two-layer P2S3
functional: ML-r2SCAN+rVV10
remark: this method failed a lab check
interfacial work of separation: 0.23 J m⁻²

two-layer NiS (bulk space group 194)
functional: ML-r2SCAN+rVV10
remark: this method failed a lab check
interfacial work of separation: 0.45 J m⁻²

bilayer La2GeI2
functional: ML-r2SCAN+rVV10
remark: this method failed a lab check
interfacial work of separation: 0.20 J m⁻²

bilayer CrPS3
functional: ML-r2SCAN+rVV10
remark: this method failed a lab check
interfacial work of separation: 0.27 J m⁻²

two-layer Sr2CuO2Br2
functional: ML-r2SCAN+rVV10
remark: this method failed a lab check
interfacial work of separation: 0.30 J m⁻²

two-layer NbS2I2
functional: ML-r2SCAN+rVV10
remark: this method failed a lab check
interfacial work of separation: 0.23 J m⁻²

two-layer Zn3In2S6
functional: ML-r2SCAN+rVV10
remark: this method failed a lab check
interfacial work of separation: 0.50 J m⁻²

two-layer ZnSeO3(H2O)
functional: ML-r2SCAN+rVV10
remark: this method failed a lab check
interfacial work of separation: 0.27 J m⁻²

two-layer MnI2
functional: ML-r2SCAN+rVV10
remark: this method failed a lab check
interfacial work of separation: 0.20 J m⁻²

two-layer Mn2SbTe2
functional: ML-r2SCAN+rVV10
remark: this method failed a lab check
interfacial work of separation: 0.44 J m⁻²

bilayer AlBr3
functional: ML-r2SCAN+rVV10
remark: this method failed a lab check
interfacial work of separation: 0.17 J m⁻²

bilayer Nb2AgTe4
functional: ML-r2SCAN+rVV10
remark: this method failed a lab check
interfacial work of separation: 0.45 J m⁻²

two-layer CrOCl
functional: ML-r2SCAN+rVV10
remark: this method failed a lab check
interfacial work of separation: 0.24 J m⁻²

two-layer MoMnSeO6
functional: ML-r2SCAN+rVV10
remark: this method failed a lab check
interfacial work of separation: 0.47 J m⁻²

two-layer Ta4Co2PtS12
functional: ML-r2SCAN+rVV10
remark: this method failed a lab check
interfacial work of separation: 0.34 J m⁻²

two-layer TaFeTe3
functional: ML-r2SCAN+rVV10
remark: this method failed a lab check
interfacial work of separation: 0.33 J m⁻²